Surrogate-model predictions:

## ruthenium aluminide (110) coating on Ta-terminated ditantalum boride (001)
ML-r²SCAN+rVV10 results
remark: this method failed a lab check
interfacial work of separation: 5.12 J m⁻²

## Ba3CaSn3(170) slab (#63)
ML-r2SCAN results
surface energy: 0.53 J m⁻²

## BaCuAs2(010) slab (#42)
ML-RPBE results
RPBE ΔE_ads(*O): -0.17 eV

## Fe3SiN (#115)
ML-r2SCAN results
plasma frequency ωp: 2.32 eV

## GaGeSTe (#111)
ML-r²SCAN+rVV10 results
estimated bandgap energy: 0.00 eV

## Li8TaNb7O24 (R3), Hf on Ta's site
an ML model of the study of a defect (r²SCAN, against HSE06's band edges) results
remark: further charges may be stable
defect formation energy (DFE) with EF at the center of the band gap, under defect-favoring growth conditions: 0.25 eV

## SrMg2Al2N4 (R3m)
ML-r2SCAN results
elastic shear modulus: 94 GPa

## BiAsO4 (#2)
ML-r2SCAN results
ε(0): 30.1

## Dy5Se6S (#12)
ML-r²SCAN+rVV10 results
remark: 4f levels left out
estimated bandgap energy: 0.00 eV

## zinc sulfide (001) covered by Mo3Ge
ML-r²SCAN with HSE06 band edges results
remark: this method failed a lab check
n-type SBH: 1.27 eV

## CaCuSn (F-43m)
ML-r2SCAN results
enthalpy of formation: -0.35 eV/atom

## FeZrPtAu (P-3)
ML-r2SCAN results
estimated bandgap energy: 0.00 eV

## Zn2BeO3 (#44), nitrogen-for-oxygen substitution
ML-HSE06 results
remark: further charges may be stable
E(-/0) - E_VBM: 1.87 eV

## Ba(SCN)2(001) slab (#15)
ML-r²SCAN+rVV10 results
ionisation energy: 6.83 eV

## amorphous SrO-Bi2O3 (molar ratio 68.4:31.6)
ML-r²SCAN+rVV10 results
remark: a learned potential made the glass
mass density (ρ): 6.36 g/cm³

## Ca6Zn(SH)S6Cl (#43)
ML-r2SCAN results
ε∞ (r2SCAN): 4.45